{"formula": "WNi2RhPt", "sg": "P21/m", "xc": "ML-DFT (r2SCAN)", "R_min at the reflectivity dip [%]": 61}